Estimates for ideal, clean interfaces

estimated r²SCAN+rVV10 gives hexagonal AuSn (10$\bar{1}$1) on top of tetragonal AuI (001) (remark: this method failed a lab check: work of separation) a work of separation of 0.42 J/m².
estimated r²SCAN+rVV10 predicts that Ag(001) on B-ended TiB2(0001) (aluminium diboride structure) (remark: this method has passed no lab check, and failed one on pairs that react) has a work of separation of 2.82 J/m².